ML-r2SCAN+rVV10 predicts that the N-terminated Ta2N(−12−11)–Ir(111) interface (remark: this method failed a lab check) has a work of interfacial separation per unit area of 4.3 J m⁻².
ML-r2SCAN+rVV10 gives rhombohedral Ba2Sr4Ca3Sb6 (R-3c) a directionally averaged lattice thermal conductivity κl at room temperature for a monoisotopic composition (Peierls–Boltzmann equation, r2SCAN) of 1.1 W/(m·K).
ML-r2SCAN+rVV10 gives tetragonal MnPt(110)/orthorhombic BaNb2O6(010) (remark: this method failed a lab check) an interface separation energy of 1.2 J m⁻².
ML-r²SCAN predicts that tetragonal Yb4Y2Mg20Sc3V6 (I4/mmm) has an ωp of 2.0 eV.
ML-r²SCAN gives tetragonal Rb2ZnSnS4 (I-4) a CBM effective mass of 0.4 mₑ.
ML-r²SCAN predicts that the (10-11) surface plane of trigonal TeMoO6 (P3) has a surface energy per unit area of 0.8 J m⁻².
ML-r²SCAN gives glassy Si0.82La0.18OxNy (N/(N+O) = 0.33) (remark: a learned potential made the glass) an energy of formation (E_form) of -2.4 eV/atom.
ML-r²SCAN gives triclinic RbGaSi3O8 (P-1) a mh* of 10 mₑ.
ML-r2SCAN+U predicts that the (10-10) surface plane of hexagonal NH4VBr3 (P6_3) has a surface energy per unit area of 0.2 J m⁻².
ML-r²SCAN predicts that LaHfO3F (Cc) has a mh* of 3 mₑ.
ML-r2SCAN+rVV10 predicts that glassy Ta2O5-SiO2-HfO2 (31.2 mol% SiO2 and 12.5 mol% HfO2, balance Ta2O5) (remark: a learned potential made the glass) has a mass per unit volume of 6.6 g/cm3.
ML-r2SCAN+rVV10 predicts that cubic Si(110)/tetragonal ZrH2(101) (remark: this method failed a lab check) has an interface separation energy of 2.3 J m⁻².
ML-r²SCAN predicts that monoclinic TiNb4C4 (C2/m) has an ωp of 3.6 eV.
ML-r²SCAN gives tetragonal V14MoSb (P4/mmm) an ωp of 3.9 eV.
ML-r2SCAN+rVV10 predicts that cubic SiC2N4(110)/orthorhombic TiSi(210) (remark: this method failed a lab check) has an interface separation energy of 0.8 J m⁻².
ML-r²SCAN gives the (210) surface of Ti6OsPt (Pm-3) a work function Φ of 3.9 eV.